Surrogate-model predictions

Formula	Case	Functional	Pair binding energy for neutral defects (energy released on pairing) [eV]
monoclinic zirconium dioxide	Si substitutional on Zr neighboring a Cu substitutional on Zr	ML-predicted hybrid DFT (HSE06)	1.01